Surrogate-model predictions

Pt2B(0001) (P6_3/mmc) on top of Ba2ZrS4(001) (I4/mmm) by ML-predicted r²SCAN+rVV10 (remark: this method failed a lab check: work of separation) => W_sep 1.4 J/m^2
Fm-3m BaS(100) on Fm-3m KI(100) by ML-predicted r²SCAN+rVV10 => W_sep 0.23 J/m^2
I-43m Pd16S7(110) on F-43m CdTe(110) by ML-predicted r²SCAN+rVV10 (remark: this method failed a lab check: work of separation) => W_sep 1.48 J/m^2
FeNi3(110) (Pm-3m) on top of SnTe(110) (Fm-3m) by ML-predicted r²SCAN+rVV10 (remark: this method failed a lab check: work of separation) => W_sep 2.26 J/m^2
P-6m2 WC(11-20) on Cmcm MgTi2O5(001) by ML-predicted r²SCAN+rVV10 (remark: this method failed a lab check: work of separation) => W_sep 2.57 J/m^2
I4/mmm WSi2(001) on Cmcm CaPtO3(001) by ML-predicted r²SCAN+rVV10 (remark: this method failed a lab check: work of separation) => W_sep 2.01 J/m^2
Hf3Te2(001) (I4/mmm) on top of ZnS(100) (F-43m) by ML-predicted r²SCAN+rVV10 (remark: this method failed a lab check: work of separation) => W_sep 0.45 J/m^2
Hf5Si3(10-10) (P6_3/mcm) on top of Ti5Al2C3(0001) (R-3m) by ML-predicted r²SCAN+rVV10 => W_sep 4.21 J/m^2
CaGeN2(110) (I-42d) on top of TiO2(101) (I4_1/amd) by ML-predicted r²SCAN+rVV10 => W_sep 1.06 J/m^2
YGa2(11-20) (P6/mmm) on top of BeTe(111)B (F-43m) by ML-predicted r²SCAN+rVV10 (remark: this method failed a lab check: work of separation) => W_sep 1.22 J/m^2
Fm-3m KBr(110) on Pnma LaInO3(100) by ML-predicted r²SCAN+rVV10 => W_sep 0.48 J/m^2
Fm-3m Al(110) on Fm-3m Co(111) by ML-predicted r²SCAN+rVV10 => W_sep 3.42 J/m^2
ScB12(100) (Fm-3m) on top of ZnP2(001) (P4_32_12) by ML-predicted r²SCAN+rVV10 (remark: this method failed a lab check: work of separation) => W_sep 2.46 J/m^2
Os(0001) (P6_3/mmc) on top of Ta2C(0001) (P-3m1) by ML-predicted r²SCAN+rVV10 => W_sep 6.29 J/m^2
Cmcm CrB(010) on P-31m Ta2N(0001) by ML-predicted r²SCAN+rVV10 => W_sep 5.81 J/m^2
V(110) coating on Li-terminated LiAlO2(101) by ML-predicted r²SCAN+rVV10 (remark: this method failed a lab check: a work of adhesion's change between two substrates) => W_sep 1.08 J/m^2
Au(111) on La-ended La2SiO5(010) (X1 oxyorthosilicate structure) by ML-predicted r²SCAN+rVV10 (remark: this method failed a lab check: a work of adhesion's change between two substrates) => W_sep 0.88 J/m^2
Ni(111) (Fm-3m) on top of ZnTe(111)B (F-43m) by ML-predicted r²SCAN+rVV10 (remark: this method failed a lab check: work of separation) => W_sep 1.8 J/m^2
Cr(100) (Im-3m) on top of Na(110) (Im-3m) by ML-predicted r²SCAN+rVV10 => W_sep 1.04 J/m^2
MnSb(10-10) (P6_3/mmc) on top of AgInS2(110) (I-42d) by ML-predicted r²SCAN+rVV10 (remark: this method failed a lab check: work of separation) => W_sep 1.18 J/m^2
Cr(110) coating on Ca-terminated CaZrO3(010) by ML-predicted r²SCAN+rVV10 (remark: this method failed a lab check: a work of adhesion's change between two substrates) => W_sep 1.3 J/m^2
Ir(001) on Ta2C(01−11) (anti-CdI2 structure) by ML-predicted r²SCAN+rVV10 (remark: this method has passed no lab check, and failed one on pairs that react) => W_sep 5.4 J/m^2
R-3m Y2C(0001) on Pm-3n Nb3Sn(110) by ML-predicted r²SCAN+rVV10 => W_sep 2.49 J/m^2
YMg(100) (Pm-3m) on top of HfGeTe4(010) (Cmc2_1) by ML-predicted r²SCAN+rVV10 (remark: this method failed a lab check: work of separation) => W_sep 2.48 J/m^2